1. C18H12N4O4 (#165): ML-r2SCAN+SOC hole-band spin splitting 0.00 meV
2. Ga2SnBr6 (#146): ML-r2SCAN+SOC hole-band spin splitting 13.60 meV
3. Si9H16BrNO5 (#119): ML-r2SCAN+SOC hole-band spin splitting 0.04 meV
4. Mg3In4Co2Sb2Se6 (#18): ML-r2SCAN+SOC hole-band spin splitting 3.49 meV
5. ordered Sr3Sb1.6As2.4 (#55): ML-r2SCAN+SOC hole-band spin splitting 0.00 meV
6. AgSb(CrO4)2 (#148): ML-r2SCAN+SOC hole-band spin splitting 0.00 meV
7. O14H16N2 (#14): ML-r2SCAN+SOC hole-band spin splitting 0.00 meV
8. Si2TeBr3 (P21/c): ML-r2SCAN+SOC hole-band spin splitting 0.00 meV